Sr8Ca3In4NiAu6 (P2/m, monoclinic) by ML-r2SCAN -> estimated E_gap 0.00 eV